Output of a DFT surrogate for known or invented materials (not first-principles results).

When Al2O3 covered by BaIr is calculated with ML-DFT (r2SCAN) (remark: a learned potential made the glass; this method failed a lab check), the effective work function is 3.29 eV. When TaCO4 (R-3) is calculated with ML-DFT (r2SCAN), the mean lattice thermal conductivity with one isotope of each element at 300 K by the Boltzmann equation in r2SCAN is 4.7 W/(m K). When K3Bi3SnS8 (R-3m) is calculated with ML-hybrid DFT (HSE06), the estimated band gap is 2.03 eV. We ran ML-r2SCAN, averaged at 300 K, over all directions on AlB3C3 (P21/c) and found that its mean hole mass is 0.94 mₑ. We ran ML-HSE06 with spin–orbit coupling on Si0.21875Ge0.78125/Hg0.0625Zn0.9375Se0.9375Te0.0625 on GaAs(110) (remark: this method failed a lab check) and found that its electron barrier from the first layer into the second is -0.03 eV. When Pnma SrTa2O6(101) on I-42d CuGaS2(101), fit 2 is calculated with ML-r2SCAN+rVV10 (remark: this method failed a lab check), the work of separation is 0.83 J/m². When Im-3m V(100) on I-42d CuBSe2(110) is calculated with ML-r2SCAN+rVV10 (remark: this method failed a lab check), the work of separation is 2.83 J/m². When a (001)-oriented Cd2PAt surface (I-42d) is calculated with ML-r2SCAN+rVV10, the ionization energy is 5.39 eV. When BaCuS2O8 (Pbcn) is calculated with ML-DFT (r2SCAN), the energy of formation is -1.83 eV/atom. When PtAu2Bi4 (Cmmm) is calculated with ML-hybrid DFT (HSE06), the estimated band gap is 0.00 eV. When InAs/In0.5625Al0.125Ga0.3125As on Al0.5625Ga0.4375As0.25Sb0.75(001) is calculated with ML-HSE06 with spin–orbit coupling (remark: this method failed a lab check), the electron barrier from the first layer into the second is 0.22 eV. We ran an ML model of a learned potential on amorphous Ge31S5Si5Ga45Te14 and found that its density is 4.83 g/cm³.